DyTl2AsP4S12 (P-1) by ML-HSE06 (remark: 4f levels left out) => estimated Eg 2.9 eV
AuInHfO5 (P212121) by ML-r2SCAN => electronic dielectric constant 5.2
Au(111) deposited on rock salt-type SrO(110) by ML-r²SCAN+rVV10 (remark: this method failed a lab check) => interfacial cleavage energy 1.2 J/m²
CaRhTi (I41md), pair of Ti_Rh and Rh_Ti antisite defects, charge: 0 by ML-r2SCAN => formation energy of a close antisite pair 1.3 eV
amorphous Si28As7Te37Se28 by an ML model of a learned potential => mass density ρm 3.9 g/cm^3
Y6MgSn2S14 (P3) by ML-r2SCAN => high-frequency dielectric constant ε∞ (r2SCAN) 6.6
bilayer calcium ruthenate (Ca3Ru2O7) (Ccce) by ML-r2SCAN (remark: without LO-TO splitting) => highest-frequency Γ mode without LO–TO splitting 681 cm-1
Mo(110) deposited on B-type pentoxide-type Ta2O5(100) by ML-r²SCAN+rVV10 with HSE06 band edges => Ec − EF at the interface 1.0 eV
iridium (Ir) (Pm-3n), single tin impurity atom by ML-r2SCAN => solution energy relative to the elemental solute 0.6 eV
Ti3SiC2(0001) on top of Sb2S3(100) by ML-r²SCAN+rVV10 with HSE06 band edges (remark: this method failed a lab check) => Ec − EF at the interface 0.9 eV
LaGaO3/K0.5Na0.5NbO3 on KNbO3(001) by an ML model of a dielectric-dependent hybrid+SOC (remark: this method failed a lab check) => valence-band offset (LaGaO3 minus K0.5Na0.5NbO3) -0.1 eV
Bi3CS6(130) slab (Cmc21), from the bulk band edges by ML-r²SCAN+rVV10 => VBM depth below vacuum 5.2 eV
Rb3U3Ge2O13 (Amm2) by ML-r²SCAN+U => mh 43 m0
Ca20Zn2Ag3W5 (P6/mmm) by ML-r2SCAN => Drude plasma energy ħΩ_p 1.8 eV
La2NdCuGa2O9 (P-3c1), neutral O vacancy (V_O), under oxygen-rich conditions by ML-r2SCAN => formation enthalpy 1.8 eV
Cu3AuGa4Te8 (P1) by ML-HSE06 => estimated Eg 1.1 eV
ZrSiTe contact to ML SnSe2 by ML-r²SCAN+rVV10 => rigid work of separation 0.3 J/m²
Bi2Al4O9(100)/BaO(100) stack, coincidence cell 2 by ML-r²SCAN+rVV10 (remark: this method failed a lab check) => work of separation (WoS) 0.6 J/m²
MnSb(10-10)/BaPd(010) stack by ML-r²SCAN+rVV10 (remark: this method failed a lab check) => work of separation (WoS) 1.1 J/m²
a-ZrO2/Mg3Al interface by ML-r2SCAN (remark: a learned potential made the glass) => unrelaxed work of adhesion 2.0 J/m²
AlTaWO7 (P21/c) by ML-r²SCAN+rVV10 (remark: without LO-TO splitting) => highest-frequency Γ mode without LO–TO splitting 988 cm-1
CsRb2Na15Ni2Bi4 (P3m1) by ML-r²SCAN+rVV10 => shear elastic modulus 5 GPa
YAl3Te6(100) slab (I422) by ML-r2SCAN => VBM depth below vacuum 5.7 eV
a-HfO2/Zn3Sr interface by ML-r2SCAN (remark: a learned potential made the glass) => unrelaxed work of adhesion 2.0 J/m²
Al(100)/PbZrO3(001) stack by ML-r²SCAN+rVV10 (remark: this method failed a lab check) => work of separation (WoS) 1.3 J/m²
Gd3CuGeS7 (P63) by ML-HSE06 => estimated Eg 2.8 eV
H4PbSi2S6 (C2) by ML-r²SCAN+rVV10 => mh 1.3 m0
Ba3Ga4Ge2 (C2/m) by ML-r2SCAN => estimated Eg 0.0 eV
LaAl0.25Y0.75O3/SrHf0.75Sn0.25O3 on BaSn0.75Ge0.25O3(001) by an ML model of a dielectric-dependent hybrid+SOC (remark: this method failed a lab check) => conduction-band offset (SrHf0.75Sn0.25O3 minus LaAl0.25Y0.75O3) -0.5 eV
CuSe2(101) on top of trigonal GeO2(10-10), coincidence cell 4 by ML-r²SCAN+rVV10 with HSE06 band edges (remark: this method failed a lab check) => Ec − EF at the interface 2.0 eV
CaMn6As4 (I4/m) by ML-r2SCAN => E_form -0.6 eV per atom
PtCoO2(0001) on top of CaBr2(100) by ML-r²SCAN+rVV10 with HSE06 band edges (remark: this method failed a lab check) => Ec − EF at the interface 3.0 eV